Machine-learning estimates for possibly hypothetical materials.

We ran ML-r²SCAN, quasi-harmonic to first order on Mn6Si2C (space group No. 225) and found that its mean linear thermal expansion coefficient at 300 K from r2SCAN is 12 ×10⁻⁶ K⁻¹.
When HfZrO4 (110) [P-1] [baddeleyite (110)] deposited on BaZnOS (110) [Cmcm] is calculated with ML-r²SCAN+rVV10 (remark: this method failed a lab check), the ideal work of separation (W_sep) is 1.7 J/m2.